| Crystal | Space group | Method | F$_{vib}$(1000 K) [meV/atom] |
|---|---|---|---|
| beryllium nickel nitride (Be$_2$NiN$_2$) | P1 | ML-r²SCAN | -94 |